ML estimates for known or invented materials

Crystal; Method; Remark; Electron barrier [eV]
Mg2Er/Ge(110) Schottky junction; ML-r2SCAN with HSE06 band edges; "this method failed a lab check; 4f levels left out"; 0.5
Ta5Si3/O-terminated diamond(110) Schottky junction; ML-r2SCAN with HSE06 band edges; this method failed a lab check; 3.3
FeGe/InGaP2(001) Schottky junction; ML-r2SCAN with HSE06 band edges; this method failed a lab check; 0.8
LaC2/4H-SiC(000-1) Schottky junction; ML-r2SCAN with HSE06 band edges; this method failed a lab check; 2.2
GdSi2/Ga2AsP(110) Schottky junction; ML-r2SCAN with HSE06 band edges; "this method failed a lab check; 4f levels left out"; 1.1
TaSn2/Si(111) Schottky junction, with Li segregated at the interface; ML-r2SCAN with HSE06 band edges; this method failed a lab check; 0.5
RhGe/4H-SiC(0001) Schottky junction; ML-r2SCAN with HSE06 band edges; this method failed a lab check; 1.5
CoGa3 on SiGe(110); ML-r2SCAN with HSE06 band edges; this method failed a lab check; 0.7
PdCu3/AlSb(001) Schottky junction; ML-r2SCAN with HSE06 band edges; this method failed a lab check; 1.0
TiPt8/InGaAs2(001) Schottky junction; ML-r2SCAN with HSE06 band edges; this method failed a lab check; 0.0
Li/4H-SiC(000-1) Schottky junction; ML-r2SCAN with HSE06 band edges; this method failed a lab check; 2.4
TaNi2 on Si(110), with segregated Ti; ML-r2SCAN with HSE06 band edges; this method failed a lab check; 0.5
ScNiSi on GaAs(001); ML-r2SCAN with HSE06 band edges; this method failed a lab check; 0.4
TiIr/GaN(000-1) Schottky junction; ML-r2SCAN with HSE06 band edges; this method failed a lab check; 0.7
Ca5Si3 on c-BN(001); ML-r2SCAN with HSE06 band edges; this method failed a lab check; 3.3
Pt3In/O-terminated diamond(110) Schottky junction; ML-r2SCAN with HSE06 band edges; this method failed a lab check; 3.1
VNi2Ga on InP(001); ML-r2SCAN with HSE06 band edges; this method failed a lab check; 0.2
WC/diamond(001) Schottky junction; ML-r2SCAN with HSE06 band edges; this method failed a lab check; 4.1
ZrOs2/β-Ga2O3(001) Schottky junction; ML-r2SCAN with HSE06 band edges; this method failed a lab check; 0.0
NbAu2/InAlAs2(001) Schottky junction; ML-r2SCAN with HSE06 band edges; this method failed a lab check; 0.6
MoNi4/Si(001) Schottky junction, with H segregated at the interface; ML-r2SCAN with HSE06 band edges; this method failed a lab check; 0.6
Sc5Pb3/α-Ga2O3(0001) Schottky junction; ML-r2SCAN with HSE06 band edges; this method failed a lab check; -0.1
PtAl2/AlSb(001) Schottky junction; ML-r2SCAN with HSE06 band edges; this method failed a lab check; 0.9
Ni3B on ZnO(000-1); ML-r2SCAN with HSE06 band edges; this method failed a lab check; -0.2